Learned estimates of DFT results for real and hypothetical materials (not simulated directly)

formula	space group	system	functional	result
Al4Sb3As	I-42m	at 300 K	ML-r2SCAN+rVV10	lattice thermal diffusivity 29.2 mm²/s
tetragonal Ba2HfTe2S2	I4/mmm, No. 139	temp. 300 K	ML-r2SCAN+rVV10	percentage contribution of four-phonon processes to the scattering of heat-carrying phonons 11.8